ML estimates for possibly hypothetical materials.

At the ML-DFT-r2SCAN level, Mg$_{6}$SnTe$_{3}$Se$_{7}$ [No. 82] (at 300 K) shows an upper cut-off frequency enclosing 90% of the integrated spectral thermal conductivity κ(ω) of 73.8 cm⁻¹.